RaIn2P2(10-10) slab (P63/mmc) by ML-DFT (r2SCAN) -> ionisation energy 2.9 eV
ScAl2N3 (Cm), nitrogen-site vacancy by ML-hybrid DFT (HSE06) (remark: further charges may be stable) -> (0/−1) charge transition level above the VBM 3.9 eV
Si(001) contacted by NbN by ML-r2SCAN with HSE06 band edges (remark: this method failed a lab check) -> n-type SBH 0.6 eV
Sr2GaSiP (P21/m), antisite gallium on the strontium sublattice, growth conditions giving the lowest defect formation energy by ML-r2SCAN+rVV10 with HSE06 band edges (remark: further charges may be stable) -> formation energy ΔE_f with the Fermi level at the center of the bandgap 2.3 eV
AlVO4 (C2/m), (100) surface, from the bulk band edges by ML-DFT (r2SCAN) -> ionisation energy 9.9 eV
AlY17Ga6O36 (Cm) by ML-DFT (r2SCAN) -> elastic shear modulus 66 GPa
MgZnSe2 (P3m1), aluminum-for-magnesium substitution by ML-r2SCAN+rVV10 with HSE06 band edges (remark: further charges may be stable) -> (+1/0) charge transition level above the VBM 2.7 eV
a-BNbO4 on a 4H-SiC substrate by ML-r2SCAN with hybrid band edges (remark: a learned potential made the glass; this method failed a lab check) -> conduction band offset (insulator relative to the semiconductor) 0.2 eV
silver containing dissolved hafnium at 600 kelvin by ML-DFT (r2SCAN) -> grain boundary segregation free energy -0.1 eV
Sr2Ba2As2O (I4/mmm) by ML-r2SCAN+rVV10 -> elastic shear modulus 30 GPa
MnW7Se16 (P-6m2) by ML-HSE06+D3 -> predicted band-gap energy 0.0 eV
MgZnNiF6 (P-31c), Mg–Zn exchange defect, charge: 0 by ML-DFT (r2SCAN) -> swap energy ΔE_swap for two nearby atoms 0.0 eV